Q: What does ML-DFT (r2SCAN) give for orthorhombic AgAu3Ba4 in Pmm2, #25?
A: The resistivity–mean free path product along the best axis is 15.8 ×10⁻¹⁶ Ω m².

Task: estimate the ML-DFT (r2SCAN) result for Zr3Mn2Ni in P4/mmm.
Answer: worst-axis ρ_0λ 23.8 ×10⁻¹⁶ Ω m²

Task: estimate the ML-r2SCAN+rVV10 result for I4/mmm La2O2Te(101) on I41/amd ZrSiO4(110).
Answer: dipole-induced potential shift at the interface -1.14 eV

Q: What does ML-DFT (r2SCAN) give for Co3NiPt12 in P4/mmm?
A: The Debye sound velocity v_D is 2.54 km/s.

Task: estimate the ML-r2SCAN shifted to the HSE06 gap result for trigonal As2Fr2HfO6 in P-3m1, #164.
Answer: Δn(λ → ∞) 0.086

Task: estimate the ML-r2SCAN with HSE06's shift result for amorphous Ta0.54Nb0.34Si0.12O2.44 (remark: a learned potential made the glass; this method failed a lab check).
Answer: index of refraction at 633 nm 2.038

Q: What does ML-DFT (r2SCAN) give for orthorhombic Ge5MgNi4Sr in P212121, #19?
A: The Re(ε) at 633 nm is 1.1.

Task: estimate the ML-DFT (r2SCAN) result for monoclinic As8Cu7Ga2PSn7 in Pc, #7 (remark: probably metallic, and in good metals electrons carry most of the heat).
Answer: glass limit of κ_lat 0.635 W/(m K)